Values estimated by a neural network for known or invented materials:

compound	symmetry	functional	result
Ag5Pd5Ba2	Pmmm	ML-r²SCAN	DOS at E_F 0.239 per eV per atom
RhRuLiO4	Imma	ML-r²SCAN	44 component of the elastic stiffness tensor in Voigt notation 59.8 GPa
CoH	P63/mmc	ML-r²SCAN	volume per atom 7.56 Å³/atom
ZnInO3	P21/c	ML-r2SCAN+U shifted to the HSE06 gap	estimated onset energy in excess of the band gap E_g 0.114 eV